Surrogate-model predictions

At the estimated HSE06 level, the +1 state of P in interstitial configuration in SiC (4H) shows a migration barrier of 1.75 eV.
According to surrogate r2SCAN, interstitial Be atoms carrying total charge +2 in ZnSe (zinc-blende) has a diffusion barrier of 0.72 eV.